# Machine-learning estimates for real and hypothetical materials (not first-principles results)

ML-r2SCAN predicts that Rh4SiTe3 (Cmcm) has an enthalpy of formation of -0.45 eV/atom.
ML-r2SCAN predicts that OsCo2 (Pmmn, No. 59) has a bulk modulus B_0 of 262 GPa.
ML-r2SCAN gives CrRh2Au (P4/mmm, No. 123) a bulk modulus B_0 of 202 GPa.
ML-r2SCAN predicts that ZrMo2O8 (P-3m1) has a hole effective mass of 4.2 m₀.
ML-r2SCAN gives the (0001) surface plane of Ti2AlB6 (P6/mmm, No. 191) a surface energy per unit area of 1.65 J m⁻².
ML-r2SCAN gives CsY8AgIr8Rh6 (C2) an elastic shear modulus of 37.8 GPa.
ML-r²SCAN+rVV10 gives Rb2NaAlAs2 (Ibam, No. 72) an average electron effective mass of 0.195 m₀.
ML-r²SCAN with HSE06's shift gives a-Si0.49Zr0.46Sc0.05O1.975 (remark: a learned potential made the glass; this method failed a lab check) a predicted Tauc band gap of 5.60 eV.
ML-r²SCAN with HSE06 band edges gives ScRe2 on Ga2AsSb(001) (remark: this method failed a lab check) a Φ_Bn of -0.04 eV.
ML-r²SCAN+rVV10 gives La2SbAs4 (P-4m2, No. 115) a bulk modulus B_0 of 72 GPa.
ML-HSEsol gives LiAl5SeS7 (P-42m, No. 111) a high-frequency dielectric constant of 4.38.
ML-HSE06 gives RbZnLaTe3 (Cmcm, No. 63) a predicted band gap E_g of 2.22 eV.
ML-r2SCAN predicts that GaSb(110) contacted by ScPd has a specific interface energy γ_i of 0.13 J m⁻².
ML-r2SCAN predicts that the (0 1 0) surface plane of La3In2O7 (Cmcm, No. 63) has a r²SCAN adsorption energy of F of -1.77 eV.
ML-r²SCANh gives BaW3O10 (P2_1/c, No. 14) a total (electronic + ionic) dielectric constant of 23.8.
ML-r²SCAN+rVV10 gives P21/c Ca3WO6(10-1) on R-3c InF3(01-12) (remark: this method failed a lab check) an interface separation energy of 1.89 J m⁻².